ML estimates for materials that may not exist (not calculations):

ML-r2SCAN meta-GGA gives ZrNi₄AsP (No. 1) a formation energy from the elements of -0.7 eV per atom.
ML-r²SCAN+rVV10 gives amorphous Ge46As28Na3S23 (remark: a learned potential made the glass) an energy of formation of 0.0 eV per atom.
ML-r²SCAN+rVV10 predicts that Ti₅TePbO₁₀ (No. 1) has a hole effective mass mh* of 3.1 mₑ.
ML-HSE06 hybrid DFT gives Ba₁₆In₆Ga₆O₃₉ (No. 1) a predicted band gap of 2.8 eV.
ML-r²SCAN+rVV10 gives ordered Cs₂Te₀.₅S₂.₅ (No. 11) a G of 8 GPa.
ML-r²SCAN+rVV10 predicts that Pnma CaMnO3(010) on Fm-3m PbSe(110) (remark: this method failed a lab check) has a work of separation (WoS) of 1.1 J/m^2.
ML-r²SCAN+rVV10 predicts that amorphous As45Se32Te23 (remark: a learned potential made the glass) has a mass density (ρ) of 4.8 g/cc.
ML-r2SCAN meta-GGA gives SrBiBS4 (P21/m) (at 300 K) a lattice thermal conductivity κl in the absence of isotopic disorder of 1.1 W/(m K).